Approximate values from a learned model for real and hypothetical materials:

We ran ML-r2SCAN on a HfRh3/Si(110) Schottky contact, with Mo segregation and found that its interface energy is -0.73 J/m².
When Sr3AuAl (space group Cmcm) is calculated with ML-r2SCAN, the G is 13.3 GPa.